ML-r²SCAN gives orthorhombic Sr2CaZn3O6 in Pnma, No. 62 an effective mass of electrons of 0.38 m_e.

ML-r2SCAN+U gives monoclinic KCsGa4O9·2H2O in C2/c, No. 15 an effective mass of electrons of 0.53 m_e.

ML-r2SCAN+rVV10 gives RaAg2GeSe3S in P1 an effective mass of electrons of 0.28 m_e.

ML-r2SCAN+rVV10 gives Tl3In3PIrSeS9 in P-1 an effective mass of electrons of 0.90 m_e.

ML-r2SCAN+rVV10, without spin-orbit coupling, over all directions gives orthorhombic Ge2TiO6 in Pnma, No. 62 an effective mass of electrons of 1.95 m_e.

ML-r²SCAN predicts that monoclinic CsKZn3O4 in Cm, No. 8 has an effective mass of electrons of 0.32 m_e.

ML-r2SCAN+rVV10 gives orthorhombic Ge2ON2 in Imm2, No. 44 an effective mass of electrons of 0.34 m_e.

ML-r2SCAN+rVV10 gives orthorhombic Sr2ZnTe3 in Pnma, No. 62 an effective mass of electrons of 0.40 m_e.